tetragonal Li4UO5 (space group I4/m), substitutional nitrogen on the oxygen site (NO), in the growth that favours it most by ML-r2SCAN with HSE06 band edges (remark: further charges may be stable) → formation energy for EF in the middle of the band gap 3.06 eV
InAl2P3 (space group Cc), interstitial Fe by an ML model of the study of a defect (r2SCAN, against HSE06's band edges) (remark: further charges may be stable) → defect formation enthalpy at mid-gap EF under the growth conditions most favourable to the defect 2.38 eV
SrMgCdBP3 (space group Cm), P on Cd's site, in the growth that favours it most by ML-r2SCAN with HSE06 band edges (remark: further charges may be stable) → formation energy for EF in the middle of the band gap 1.90 eV
MgGeAs2 (space group I-42d), Ni on Ge's site by an ML model of the study of a defect (r2SCAN, against HSE06's band edges) (remark: further charges may be stable) → defect formation enthalpy at mid-gap EF under the growth conditions most favourable to the defect 1.99 eV
hexagonal YInO3 (yttrium indium oxide) (space group P63cm), substitutional magnesium on the indium site (MgIn), in the growth that favours it most by ML-r2SCAN with HSE06 band edges (remark: further charges may be stable) → formation energy for EF in the middle of the band gap 0.78 eV
monoclinic Ta2O5 (tantala) (space group C2/c), substitutional tungsten on the tantalum site (WTa), in the growth that favours it most by ML-r2SCAN with HSE06 band edges (remark: further charges may be stable) → formation energy for EF in the middle of the band gap -0.41 eV
Cs4CdBi2 (space group R-3m), interstitial P by an ML model of the study of a defect (r2SCAN+rVV10, against HSE06's band edges) (remark: further charges may be stable) → defect formation enthalpy at mid-gap EF under the growth conditions most favourable to the defect 1.14 eV
AgHgTeI (space group Pmma), interstitial C by an ML model of the study of a defect (r2SCAN, against HSE06's band edges) (remark: further charges may be stable) → defect formation enthalpy at mid-gap EF under the growth conditions most favourable to the defect 4.57 eV